Estimated by a model fitted to DFT

monoclinic Ga2O3, W-Hf pair (W_Ga–Hf_Ga) / surrogate hybrid DFT (HSE06) (remark: shallow levels aren't counted) / transition level above valence band (+3/+2) 2.03 eV
monoclinic ZrO2 in P21/c, No. 14, F-Cl pair (F_i–Cl_i) / ML-hybrid DFT (HSE06) (remark: shallow levels aren't counted) / transition level above valence band (+1/0) 1.54 eV
HfO2 in Pca21, No. 29, W-Cu pair (W_Hf–Cu_Hf) / surrogate hybrid DFT (HSE06) (remark: shallow levels aren't counted) / transition level above valence band (-3/-4) 5.23 eV